Compound & Symmetry & Case & Theory & Remark & Result \\
\hline
W3MnPt2 & P4/mmm & - & ML-r2SCAN & - & R(633 nm) 62 % \\
K2V4SnSe4O8 & Imm2 & - & ML-r2SCAN+U shifted to the HSE06 gap & - & n$_c$(589 nm) 2.4 \\
ZnO(10$\bar{1}$0)–MgAg interface & - & - & ML-r2SCAN with HSE06 band edges & this method failed a lab check & hole barrier height 2.7 eV \\
NiAl$_3$O & #79 & - & ML-r2SCAN & - & total magnetic moment per atom 0.00 μ_B/atom \\
BaLaGeTe3 & Cmcm & - & ML-r2SCAN+rVV10 & - & visible light transmission (VLT) through a 10 nm film 55 % \\
Zn$_{0.8125}$Mg$_{0.1875}$O/AlN heterojunction on a (0001) Al$_{0.125}$Ga$_{0.875}$N substrate & - & - & ML-HSE06+SOC & - & predicted bandgap of Mg$_{0.1875}$Zn$_{0.8125}$O 2.9 eV \\
NiV$_2$ & #63 & - & ML-r2SCAN & - & ρ$_{0λ}$ along the best axis 8 ×10⁻¹⁶ Ω m² \\
Co$_5$SiSb & #123 & - & ML-r2SCAN & - & average interband ε₂ between 800 and 2500 nm 39 \\
Al$_2$CoPd & #123 & neutral palladium vacancy defect & ML-r2SCAN & - & change in total cell magnetization due to one vacancy -0.06 Bohr magnetons \\
PuLiSiO$_4$ & #7 & - & ML-HSE06 & - & magnetization 0.62 T \\
TaTi$_3$N$_4$ & #23 & - & ML-r2SCAN & - & bulk modulus 304 GPa \\
amorphous Zn41Fe31Ag28 oxide & - & - & ML-r2SCAN+rVV10 & a learned potential made the glass & average coordination number of the cations 4.6 \\
Pd$_2$O$_5$S & #64 & - & ML-r2SCAN & - & m*$_{DOS}$,h 2.9 mₑ \\
Hf2SiP3 & P-4m2 & - & ML-r2SCAN & - & R(450 nm) 49 % \\
InPtLa & #189 & - & ML-r2SCAN & - & single-crystal elastic constant C13 83 GPa \\
Cu$_2$CS$_3$ & #2 & - & ML-DD-r2SCANH with spin-orbit coupling & - & DD-r²SCANH direct–fundamental gap difference E$_g$,dir − E$_g$ 0.16 eV \\